These calculated values have been blurred a little, so none is exact.

At the approximate PBE0 level, the transition level above valence band (+1/0) for Mn on Al's site in wurtzite AlN (P63mc) is about 1.40 eV.
Approximate PBE0 puts the transition level above valence band (0/-1) for carbon on the oxygen site adjacent to hafnium on the indium site in bixbyite diindium trioxide (#206) (remark: at or just beyond a band edge in HSE06) at 3.19 eV.
At the approximate r2SCAN meta-GGA level, the transition level above valence band (+2/+1) for a sulfur substitutional adjacent to a sulfur substitutional in diamond cubic elemental silicon is about 0.4 eV.
We consider carbon on the oxygen site adjacent to fluorine on the oxygen site in cubic diindium trioxide (remark: the host may rearrange around C_O–F_O(+5); C_O–F_O(+5) may not be converged), for which the approximate PBE0 transition level above valence band (+5/+3) is 2.0 eV.
For a system consisting of boron on the gallium site adjacent to manganese on the gallium site in wurtzite gallium mononitride, the approximate r2SCAN meta-GGA transition level above valence band (0/-1) is about 1.17 eV.
The predicted transition level above valence band (+1/0) for F on O's site next to N on O's site in ZrSiO4 (I41/amd), using approximate r2SCAN meta-GGA, is 1.64 eV.
With exchange and correlation described by approximate r2SCAN meta-GGA, the transition level above valence band (-2/-4) for Ca on Zr's site next to Ge on Zr's site in monoclinic ZrO2 (P21/c) is 3.51 eV.
Result for a vacancy of O next to a vacancy of O in monoclinic HfO2 (P21/c), approximate r2SCAN meta-GGA level, transition level above valence band (-1/-2): 4.8 eV.
